Machine-learning estimates, not calculations

| compound | theory | remark | interfacial work of separation [J/m2] |
|---|---|---|---|
| I4/mmm TiAl3(001) deposited on Pm-3m ScPd3(100) | ML-predicted r2SCAN+rVV10 | - | 5.18 |
| P2_12_12_1 Ag2GeO3(010) deposited on P-3m1 La2O3(0001) | ML-predicted r2SCAN+rVV10 | - | 1.28 |
| Pm-3m ZrRh3(100) deposited on P4_2/mnm IrO2(101) | ML-predicted r2SCAN+rVV10 | - | 4.34 |
| Pt(111) in contact with ScN(001) | ML-predicted r2SCAN+rVV10 | this method failed its lab check | 2.18 |
| Im-3m Li(100) deposited on Pm-3m LuPd(110) | ML-predicted r2SCAN+rVV10 | - | 1.41 |
| F-43m TiNiSn(100) deposited on Pm-3m KZnF3(110) | ML-predicted r2SCAN+rVV10 | - | 1.01 |
| R-3m Y2C(10-14) deposited on I4/mmm Y2BiO2(101) | ML-predicted r2SCAN+rVV10 | - | 1.87 |
| Cmcm Pd3Te2(010) deposited on R-3m PdCoO2(0001) | ML-predicted r2SCAN+rVV10 | - | 3.18 |